1. Ti2Ta6W (P-3m1), neutral Ta vacancy, Ta-rich: ML-r2SCAN meta-GGA energy of formation 2.92 eV
2. Ge₃AlN (Cmcm), neutral vacant aluminum site, Al-rich: ML-r2SCAN meta-GGA energy of formation 2.59 eV
3. Al2CdInAsSe4 (P-1), neutral As vacancy, As-rich: ML-r2SCAN meta-GGA energy of formation 3.18 eV
4. GaAs (F-43m), neutral As vacancy, As-rich: ML-r2SCAN meta-GGA energy of formation 3.84 eV
5. TiBa₂Se₄ (I4/mmm), neutral vacant selenium site, Se-rich: ML-r2SCAN meta-GGA energy of formation 1.13 eV
6. Fe₅Sc₂Yb₃B₁₀O₃₀ (C2/c), neutral vacant oxygen site, O-rich: ML-HSE06 hybrid DFT energy of formation 2.69 eV
7. FeHo₇I₁₂ (R3̄), neutral vacant holmium site, Ho-rich: ML-r²SCAN+rVV10 energy of formation 1.41 eV
8. In₂SiTe (R3̄m), neutral vacant tellurium site, Te-rich: ML-r2SCAN meta-GGA energy of formation 1.72 eV
9. TePd3 (Pm-3m), neutral Te vacancy, Te-rich: ML-r2SCAN meta-GGA energy of formation 0.72 eV
10. Yb2Fe3Ge6 (P-3m1), neutral Fe vacancy, Fe-rich: ML-r2SCAN meta-GGA energy of formation 0.40 eV
11. AIS (I4̄2d), neutral vacant sulfur site, S-rich: ML-r2SCAN meta-GGA energy of formation 2.13 eV
12. SrFe2AsN (Cmcm), neutral As vacancy, As-rich: ML-r2SCAN meta-GGA energy of formation 3.47 eV
13. Pt₂IrLuSi (P4mm), neutral vacant platinum site, Pt-rich: ML-r2SCAN meta-GGA energy of formation 1.79 eV
14. GaAlRa₆N₆ (Fmm2), neutral vacant radium site, Ra-rich: ML-r2SCAN meta-GGA energy of formation 2.56 eV
15. Y2VMoO6 (R3), neutral O vacancy, O-rich: ML-r2SCAN meta-GGA energy of formation 5.96 eV
16. Al₂PdFe (I4/mmm), neutral vacant iron site, Fe-rich: ML-r2SCAN meta-GGA energy of formation 0.44 eV
17. FeLiSe₂ (I4̄2d), neutral vacant lithium site, Li-rich: ML-r²SCAN+rVV10 energy of formation 3.00 eV
18. NaAsTe (Pnma), neutral vacant tellurium site, Te-rich: ML-r²SCAN+rVV10 energy of formation 1.11 eV
19. Ta₃Ti₉KC₈O₆ (P31m), neutral vacant oxygen site, O-rich: ML-r²SCAN+U energy of formation 5.39 eV
20. Al₂NiZr₃O (Fd3̄m), neutral vacant oxygen site, O-rich: ML-r2SCAN meta-GGA energy of formation 6.23 eV
21. Y₂MgO₄ (Fd3̄m), neutral vacant oxygen site, O-rich: ML-r²SCANh energy of formation 7.05 eV
22. Ba4Ni3C5 (C2/m), neutral Ba vacancy, Ba-rich: ML-r2SCAN meta-GGA energy of formation 1.97 eV
23. Os₃Y₇ (P6₃mc), neutral vacant yttrium site, Y-rich: ML-r2SCAN meta-GGA energy of formation 2.41 eV
24. In₂ZnAs₂ (P2/m), neutral vacant arsenic site, As-rich: ML-r²SCAN+rVV10 energy of formation 1.98 eV
25. Pb₂Mn₃Ba (P6/mmm), neutral vacant manganese site, Mn-rich: ML-r2SCAN meta-GGA energy of formation 0.17 eV
26. SnAlCa₂N (P2₁/m), neutral vacant nitrogen site, N-rich: ML-r2SCAN meta-GGA energy of formation 3.12 eV
27. Sr2CaAg4Zn3 (P-4m2), neutral Ag vacancy, Ag-rich: ML-r2SCAN meta-GGA energy of formation 0.60 eV
28. NiIn₂O₆ (P321), neutral vacant oxygen site, O-rich: ML-r2SCAN meta-GGA energy of formation 1.06 eV
29. Be₅S₃Se₂ (I4̄m2), neutral vacant sulfur site, S-rich: ML-r2SCAN meta-GGA energy of formation 5.26 eV
30. LaAu6Sn4 (P-6m2), neutral Sn vacancy, Sn-rich: ML-DFT (PBEsol) energy of formation 0.41 eV
31. Ni₂BaAs₂ (I4/mmm), neutral vacant nickel site, Ni-rich: ML-r2SCAN meta-GGA energy of formation 0.65 eV
32. Fe₂Ta₂Ge₂As (C2/m), neutral vacant arsenic site, As-rich: ML-r2SCAN meta-GGA energy of formation 2.12 eV